Estimates, from a fitted model

# ML-estimated maximum zone-centre phonon frequency [cm⁻¹]; ML-estimated Debye temperature Θ_D [kelvin]; ML-estimated formation enthalpy [eV atom⁻¹]
MgNaN 500 591 -0.54
LuGa3(InO3)4 700 458 -2.29
Cs2AgSb0.01Bi0.99Cl6 280 159 -1.52
Fe3AgF10 640 342 -2.34
OSe 680 189 -0.55
Fe0.25Mn0.2425Zn0.0075Cd0.25In0.17PSe3 480 192 -0.40
Rb2NaPtI6Cl 230 112 -1.02
BaCr2S4 380 303 -1.38